Estimated by a model fitted to DFT

With ML-estimated HSE06 hybrid DFT, we obtain for substitutional Cl on the C site next to a C vacancy in 3C-silicon carbide an E$_{bind}$ ((Cl$_{\mathrm{C}}$–V$_{\mathrm{C}}$)$^{•••}$ from Cl$_{\mathrm{C}}^{•}$ + V$_{\mathrm{C}}^{••}$, energy released on pairing) of 0.83 eV.
Calculations on interstitial C next to interstitial Li in wurtzite ZnO (space group P63mc) with ML-predicted HSE06 hybrid DFT yield an E$_{bind}$ ((C$_{\mathrm{i}}$–Li$_{\mathrm{i}}$)$^{•}$ from C$_{\mathrm{i}}^{×}$ + Li$_{\mathrm{i}}^{•}$, energy released on pairing) of 0.42 eV.
With surrogate HSE06 hybrid DFT, we obtain for S on N's site next to a vacancy of O in Si2N2O (space group Cmc21) an E$_{bind}$ ((S$_{\mathrm{N}}$–V$_{\mathrm{O}}$)$^{•••}$ from S$_{\mathrm{N}}^{•}$ + V$_{\mathrm{O}}^{••}$, energy released on pairing) of -1.18 eV.
With ML-estimated HSE06 hybrid DFT, we obtain for substitutional C on the O site next to an interstitial vanadium atom in β-gallia (space group C2/m) an E$_{bind}$ ((C$_{\mathrm{O}}$–vanadium$_{\mathrm{i}}$)$^{••••••}$ from C$_{\mathrm{O}}^{••••}$ + vanadium$_{\mathrm{i}}^{••}$, energy released on pairing) of -1.94 eV.
With ML-HSE06 hybrid DFT, we obtain for an interstitial Li atom next to an interstitial Li atom in m-hafnium dioxide an E$_{bind}$ (E$_{F}$ at midgap, energy released on pairing) of -0.1 eV.
Calculations on an interstitial N atom next to interstitial Si in silicon (Si) with ML-HSE06 hybrid DFT yield an E$_{bind}$ (neutral defects, energy released on pairing) of 3.02 eV.
Calculations on P on Zn's site next to Si on Ga's site in InGaZnO4 (space group P2/m) (an ordered alloy) with ML-estimated HSE06 hybrid DFT yield an E$_{bind}$ ((P$_{\mathrm{Zn}}$–Si$_{\mathrm{Ga}}$)$^{••}$ from P$_{\mathrm{Zn}}^{•}$ + Si$_{\mathrm{Ga}}^{•}$, energy released on pairing) of -0.11 eV.
Calculations on substitutional Mg on the Ga site next to substitutional N on the Sb site in gallium antimonide (GaSb) with surrogate HSE06 hybrid DFT yield an E$_{bind}$ (E$_{F}$ at the VBM, energy released on pairing) of 0.83 eV.
Calculations on an interstitial Be atom next to an interstitial O atom in cubic calcium fluoride (CaF$_{2}$) (space group Fm-3m) with ML-predicted HSE06 hybrid DFT yield an E$_{bind}$ ((Be$_{\mathrm{i}}$–O$_{\mathrm{i}}$)$^{×}$ from Be$_{\mathrm{i}}^{••}$ + O$_{\mathrm{i}}$′′, energy released on pairing) of 3.25 eV.
With ML-predicted HSE06 hybrid DFT, we obtain for substitutional Cu on the Zr site next to substitutional Zn on the Hf site in monoclinic HZO (HfZrO$_{4}$) (space group Pc) (ordered alloy phase) an E$_{bind}$ (E$_{F}$ at the CBM, energy released on pairing) of -0.63 eV.
With surrogate HSE06 hybrid DFT, we obtain for substitutional S on the O site next to an interstitial Fe atom in alpha-quartz silicon dioxide (space group P3$_{2}$21) an E$_{bind}$ ((S$_{\mathrm{O}}$–Fe$_{\mathrm{i}}$)$^{•}$ from S$_{\mathrm{O}}^{×}$ + Fe$_{\mathrm{i}}^{•}$, energy released on pairing) of 0.21 eV.
With ML-predicted HSE06 hybrid DFT, we obtain for substitutional Be on the Si site next to substitutional P on the Si site in zinc-blende GeSi (ordered alloy phase) an E$_{bind}$ ((Be$_{\mathrm{Si}}$–P$_{\mathrm{Si}}$)′ from Be$_{\mathrm{Si}}$′′ + P$_{\mathrm{Si}}^{•}$, energy released on pairing) of 0.58 eV.
Calculations on an interstitial Co atom next to an interstitial Na atom in m-zirconium oxide with estimated HSE06 hybrid DFT yield an E$_{bind}$ ((Co$_{\mathrm{i}}$–Na$_{\mathrm{i}}$)$^{••}$ from Co$_{\mathrm{i}}^{•}$ + Na$_{\mathrm{i}}^{•}$, energy released on pairing) of -0.02 eV.
Calculations on substitutional Ag on the In site next to substitutional N on the O site in bixbyite indium sesquioxide with estimated HSE06 hybrid DFT yield an E$_{bind}$ ((Ag$_{\mathrm{In}}$–N$_{\mathrm{O}}$)$^{••••}$ from Ag$_{\mathrm{In}}^{×}$ + N$_{\mathrm{O}}^{••••}$, energy released on pairing) of 2.8 eV.
Calculations on substitutional Ag on the Al site next to substitutional I on the As site in aluminum arsenide (AlAs) with estimated HSE06 hybrid DFT yield an E$_{bind}$ ((Ag$_{\mathrm{Al}}$–I$_{\mathrm{As}}$)$^{×}$ from Ag$_{\mathrm{Al}}$′′ + I$_{\mathrm{As}}^{••}$, energy released on pairing) of 1.85 eV.
With surrogate HSE06 hybrid DFT, we obtain for substitutional B on the Ti site next to substitutional Ge on the Sr site in tetragonal strontium titanium oxide an E$_{bind}$ ((B$_{\mathrm{Ti}}$–Ge$_{\mathrm{Sr}}$)′ from B$_{\mathrm{Ti}}$′ + Ge$_{\mathrm{Sr}}^{×}$, energy released on pairing) of 0.26 eV.
Calculations on substitutional La on the B site next to substitutional P on the B site in h-boron nitride (space group P6$_{3}$/mmc) with surrogate HSE06 hybrid DFT yield an E$_{bind}$ ((La$_{\mathrm{B}}$–P$_{\mathrm{B}}$)$^{•}$ from La$_{\mathrm{B}}^{×}$ + P$_{\mathrm{B}}^{•}$, energy released on pairing) of 0.86 eV.
With ML-predicted HSE06 hybrid DFT, we obtain for N on O's site next to interstitial Ni in cubic Y2O3 (space group Ia-3) an E$_{bind}$ ((N$_{\mathrm{O}}$–Ni$_{\mathrm{i}}$)$^{×}$ from N$_{\mathrm{O}}$′ + Ni$_{\mathrm{i}}^{•}$, energy released on pairing) of 0.88 eV.
Calculations on substitutional Si on the Ga site next to an interstitial Cl atom in CuAu-type As$_{2}$GaIn (ordered alloy phase) with surrogate HSE06 hybrid DFT yield an E$_{bind}$ ((Si$_{\mathrm{Ga}}$–Cl$_{\mathrm{i}}$)$^{×}$ from Si$_{\mathrm{Ga}}^{•}$ + Cl$_{\mathrm{i}}$′, energy released on pairing) of 0.56 eV.
Calculations on substitutional Ti on the Ga site next to an interstitial F atom in gallium(III) phosphide (GaP) with ML-HSE06 hybrid DFT yield an E$_{bind}$ (E$_{F}$ at the CBM, energy released on pairing) of 0.08 eV.
With surrogate HSE06 hybrid DFT, we obtain for Hf on Ga's site next to interstitial F in wurtzite GaN (space group P63mc) an E$_{bind}$ ((Hf$_{\mathrm{Ga}}$–F$_{\mathrm{i}}$)$^{•}$ from Hf$_{\mathrm{Ga}}^{•}$ + F$_{\mathrm{i}}^{×}$, energy released on pairing) of 0.58 eV.
With estimated HSE06 hybrid DFT, we obtain for an O vacancy next to an interstitial Co atom in rutile titania (space group P4$_{2}$/mnm) an E$_{bind}$ ((V$_{\mathrm{O}}$–Co$_{\mathrm{i}}$)$^{•}$ from V$_{\mathrm{O}}^{•}$ + Co$_{\mathrm{i}}^{×}$, energy released on pairing) of 0.5 eV.
With ML-predicted HSE06 hybrid DFT, we obtain for substitutional Hf on the Si site next to an interstitial K atom in β-silicon nitride an E$_{bind}$ ((Hf$_{\mathrm{Si}}$–K$_{\mathrm{i}}$)′′ from Hf$_{\mathrm{Si}}$′ + K$_{\mathrm{i}}$′, energy released on pairing) of 0.77 eV.
Calculations on substitutional N next to substitutional P in germanium (Ge) with surrogate HSE06 hybrid DFT yield an E$_{bind}$ ((N$_{\mathrm{Ge}}$–P$_{\mathrm{Ge}}$)$^{×}$ from N$_{\mathrm{Ge}}$′ + P$_{\mathrm{Ge}}^{•}$, energy released on pairing) of 1.1 eV.
With ML-HSE06 hybrid DFT, we obtain for N on O's site next to Na on Al's site in theta-Al2O3 (space group C2/m) an E$_{bind}$ ((N$_{\mathrm{O}}$–Na$_{\mathrm{Al}}$)′′′ from N$_{\mathrm{O}}$′ + Na$_{\mathrm{Al}}$′′, energy released on pairing) of -1.68 eV.
Calculations on substitutional C on the O site next to a Si antisite on the Hf site in zircon-type hafnium orthosilicate with estimated HSE06 hybrid DFT yield an E$_{bind}$ ((C$_{\mathrm{O}}$–Si$_{\mathrm{Hf}}$)′′ from C$_{\mathrm{O}}$′′ + Si$_{\mathrm{Hf}}^{×}$, energy released on pairing) of 1.57 eV.
With ML-predicted HSE06 hybrid DFT, we obtain for substitutional In on the Cu site next to substitutional Te on the O site in cuprite (dicopper oxide) an E$_{bind}$ (E$_{F}$ at the VBM, energy released on pairing) of -0.18 eV.
Calculations on substitutional Ag on the W site next to substitutional Ag on the W site in tungstenite (tungsten disulphide) (space group P6$_{3}$/mmc) with ML-HSE06 hybrid DFT yield an E$_{bind}$ ((Ag$_{\mathrm{W}}$–Ag$_{\mathrm{W}}$)′ from Ag$_{\mathrm{W}}$′ + Ag$_{\mathrm{W}}^{×}$, energy released on pairing) of 1.02 eV.
With surrogate HSE06 hybrid DFT, we obtain for an As antisite on the Ga site next to substitutional In on the Ga site in gallium(III) arsenide (GaAs) an E$_{bind}$ ((As$_{\mathrm{Ga}}$–In$_{\mathrm{Ga}}$)$^{•}$ from As$_{\mathrm{Ga}}^{•}$ + In$_{\mathrm{Ga}}^{×}$, energy released on pairing) of 0.03 eV.
Calculations on Y on C's site next to interstitial Cr in C (space group Fd-3m) with estimated HSE06 hybrid DFT yield an E$_{bind}$ ((Y$_{\mathrm{C}}$–Cr$_{\mathrm{i}}$)$^{•}$ from Y$_{\mathrm{C}}^{×}$ + Cr$_{\mathrm{i}}^{•}$, energy released on pairing) of 3.94 eV.
With surrogate HSE06 hybrid DFT, we obtain for substitutional Hf on the Be site next to an interstitial Cu atom in bromellite (beryllia) an E$_{bind}$ ((Hf$_{\mathrm{Be}}$–Cu$_{\mathrm{i}}$)′′′ from Hf$_{\mathrm{Be}}$′′ + Cu$_{\mathrm{i}}$′, energy released on pairing) of 1.51 eV.
Calculations on substitutional K on the Mo site next to substitutional Ti on the Mo site in 2H-molybdenum(IV) sulfide with estimated HSE06 hybrid DFT yield an E$_{bind}$ ((K$_{\mathrm{Mo}}$–Ti$_{\mathrm{Mo}}$)′ from K$_{\mathrm{Mo}}^{×}$ + Ti$_{\mathrm{Mo}}$′, energy released on pairing) of 1.23 eV.